Surrogate-model predictions

crystal & space group & case & theory & result \\
\hline
zinc-blende SiC & - & tin–hydrogen defect pair (Sn$_\text{C}$–H$_\text{i}$) & estimated DFT-HSE06 & binding energy E$_{b}$ (Sn$_\text{C}^{+}$ + H$_\text{i}^{+}$ ⇌ (Sn$_\text{C}$–H$_\text{i}$)$^{2+}$, > 0 is attractive) 0.15 eV \\
orthorhombic HfO$_{2}$ & #29 & barium–nickel defect pair (Ba$_\text{Hf}$–Ni$_\text{i}$) & ML-estimated DFT-HSE06 & binding energy E$_{b}$ (Ba$_\text{Hf}^{2-}$ + Ni$_\text{i}^{2-}$ ⇌ (Ba$_\text{Hf}$–Ni$_\text{i}$)$^{4-}$, > 0 is attractive) 0.07 eV \\
wurtzite GaN & #186 & manganese–copper defect pair (Mn$_\text{Ga}$–Cu$_\text{i}$) & estimated DFT-HSE06 & binding energy E$_{b}$ (Fermi level at the conduction band minimum, > 0 is attractive) 0.96 eV \\
monoclinic ZnGaInO$_{4}$ & #10 & yttrium–vacancy defect pair (Y$_\text{Zn}$–V$_\text{Zn}$), long-range-ordered alloy & ML-predicted DFT-HSE06 & binding energy E$_{b}$ (Y$_\text{Zn}^{+}$ + V$_\text{Zn}^{0}$ ⇌ (Y$_\text{Zn}$–V$_\text{Zn}$)$^{+}$, > 0 is attractive) 0.45 eV \\
2H-MoS$_{2}$ & - & silicon–potassium defect pair (Si$_\text{S}$–K$_\text{i}$) & surrogate DFT-HSE06 & binding energy E$_{b}$ (Si$_\text{S}^{-}$ + K$_\text{i}^{+}$ ⇌ (Si$_\text{S}$–K$_\text{i}$)$^{0}$, > 0 is attractive) 0.57 eV \\
alpha-Al$_{2}$O$_{3}$ & #167 & carbon–carbon defect pair (C$_\text{Al}$–C$_\text{i}$) & ML-estimated DFT-HSE06 & binding energy E$_{b}$ (C$_\text{Al}^{3-}$ + C$_\text{i}^{2-}$ ⇌ (C$_\text{Al}$–C$_\text{i}$)$^{5-}$, > 0 is attractive) 1.87 eV \\
diamond cubic Si & - & carbon–silicon defect pair (C$_\text{i}$–Si$_\text{i}$) & surrogate DFT-HSE06 & binding energy E$_{b}$ (C$_\text{i}^{0}$ + Si$_\text{i}^{+}$ ⇌ (C$_\text{i}$–Si$_\text{i}$)$^{+}$, > 0 is attractive) 3.22 eV \\
alpha-quartz SiO$_{2}$ & - & carbon–oxygen defect pair (C$_\text{O}$–O$_\text{i}$) & ML-DFT-HSE06 & binding energy E$_{b}$ (C$_\text{O}^{2+}$ + O$_\text{i}^{0}$ ⇌ (C$_\text{O}$–O$_\text{i}$)$^{2+}$, > 0 is attractive) 5.16 eV \\